Approximate values from a learned model for materials that may not exist (not calculations).

Within ML-r²SCAN+U, CoCaRaH$_7$ (P2/c, No. 13) is found to have an enthalpy of formation of -0.52 eV per atom.